ML-DFT (r2SCAN) gives CaBiO2Br (space group P21/m, monoclinic) an elastic constant (C66) of 16 GPa.

ML-r²SCAN+rVV10 gives MgGeS (space group Pmn21, orthorhombic) a gap slope with pressure of -11 meV/GPa.

ML-DFT (r2SCAN) gives Ti2In2Ga7Cu2 (space group Cm, monoclinic) a rms Fermi velocity of 5.5 ×10⁵ m/s.

ML-r²SCAN+SOC predicts that Bi3TaO7 (space group C2221) has a valence spin splitting of 0.5 meV.

ML-DFT (r2SCAN) gives Li4Al3Ru3O12Cl (space group P-43n, cubic) a largest shear d of 4 pC/N.

ML-DFT (r2SCAN) gives RbZnInAs2 (space group C2/m, monoclinic) (at 300 K) a lattice thermal diffusivity of 1.1 mm²/s.

ML-DFT (r2SCAN) gives Sc4RuPd2 (space group R-3m, rhombohedral) a resistivity times mean free path along worst axis of 18 ×10⁻¹⁶ Ω m².

ML-r²SCAN+rVV10 predicts that the Cs7Fe4F15(10-1) surface (space group P21/c, monoclinic) has a predicted gap at face of 2.5 eV.